Q: What does ML-r2SCAN meta-GGA give for Na4Hf3HF17 [C2/c]?
A: The electron effective mass is 10.6 mₑ.